Approximate values from a learned model for real and hypothetical materials.

Task: estimate the ML-r2SCAN+rVV10 result for Pm-3m MgAg(110) on Pmn21 Te2SO7(010) (remark: this method failed a lab check).
Answer: work of separation (WoS) 0.72 J/m²

Q: What does ML-r2SCAN+rVV10 give for GdI$_{6}$Tl$_{3}$ (#14)?
A: The elastic shear modulus is 6.2 GPa.